Formula  Method  Interface energy [J/m2]
AlAs(001) contacted by Ti5Ge3  ML-r2SCAN meta-GGA  0.7
RuGa on ZnO(000-1)  ML-r2SCAN meta-GGA  1.3
Cr3Si on SiGe(001)  ML-r2SCAN meta-GGA  1.9
Si(111) contacted by ScRe2, with As segregated at the interface  ML-r2SCAN meta-GGA  0.1
CdZnTe2(001) contacted by Pd2As  ML-r2SCAN meta-GGA  0.6
Mo8P5 on β-Ga2O3(-201)  ML-r2SCAN meta-GGA  1.2
Si(001) contacted by Hf2Pd, with B segregated at the interface  ML-r2SCAN meta-GGA  0.3
3C-SiC(001) contacted by Lu3Si5  ML-r2SCAN meta-GGA  1.7
Ta2AlC on InAs(110)  ML-r2SCAN meta-GGA  0.6
Ge(111) contacted by RhSi  ML-r2SCAN meta-GGA  1.0
ZnO(000-1) contacted by MgRh  ML-r2SCAN meta-GGA  -0.3
c-BN(001) contacted by Pt  ML-r2SCAN meta-GGA  3.9
TaB2 on CdS(0001)  ML-r2SCAN meta-GGA  0.3
LaC2 on AlAs(001)  ML-r2SCAN meta-GGA  -0.2
AlGaAs2(001) contacted by NbH2  ML-r2SCAN meta-GGA  1.0
ScPt on diamond(001)  ML-r2SCAN meta-GGA  3.3
3C-SiC(001) contacted by Sc  ML-r2SCAN meta-GGA  0.2
CuZn on AlGaAs2(110)  ML-r2SCAN meta-GGA  1.0
InGaP2(001) contacted by Ti3Ir  ML-r2SCAN meta-GGA  -0.4
Rh2Si on GaN(10-10)  ML-r2SCAN meta-GGA  1.7
6H-SiC(0001) contacted by Ti3Cu4  ML-r2SCAN meta-GGA  1.1
CdZnTe2(110) contacted by Ga  ML-r2SCAN meta-GGA  0.5
3C-SiC(001) contacted by CoSi  ML-r2SCAN meta-GGA  2.2
4H-SiC(0001) contacted by Ta2Co  ML-r2SCAN meta-GGA  1.7
AlGaN2(0001) contacted by Ni2B  ML-r2SCAN meta-GGA  2.0
CdS(0001) contacted by TaRu  ML-r2SCAN meta-GGA  0.2
O-terminated diamond(110) contacted by Yb3Si5  ML-r2SCAN meta-GGA  -2.7
IrGe on AlGaAs2(001)  ML-r2SCAN meta-GGA  1.0
VCoSi on BAs(110)  ML-r2SCAN meta-GGA  2.0
H-terminated diamond(110) contacted by Hf3Si2  ML-r2SCAN meta-GGA  1.2
CuSe2 on InGaP2(001)  ML-r2SCAN meta-GGA  0.0
GaN(000-1) contacted by Zr3Fe  ML-r2SCAN meta-GGA  -1.1